Approximate values from a learned model for real and hypothetical materials (not first-principles results)

- Pbam PbZrO3(001) on top of I-42m Cu2CdSiTe4(001): ML-r2SCAN+rVV10 potential step due to the interface dipole -0.44 eV
- Ag3AsO4 (Pmn21): ML-r2SCAN + spin-orbit coupling bandgap (r2SCAN, SOC included) 0.31 eV
- orthorhombic Y7ScZn16Ga16B8 (Imm2): ML-r2SCAN elastic stiffness C13 55 GPa
- MgIn2Te2Se2 (C2): ML-r2SCAN+rVV10 and r2SCAN maximum piezoelectric energy-harvesting figure of merit (FOM) 0.52 GPa
- tetragonal HfTiN4O14 (I-4): ML-r2SCAN+rVV10 ΔE to next CB 0.02 eV
- tetragonal W2Sc (I4): ML-r2SCAN cohesion energy calculated with SO coupling 6.32 eV per atom
- orthorhombic Pt2Sn (Pnma): ML-r2SCAN spin-orbit-corrected formation energy per atom -0.33 eV per atom
- rhombohedral Sc2NiSi3 (R-3m): ML-r2SCAN reflectance at the dip minimum 45.0 %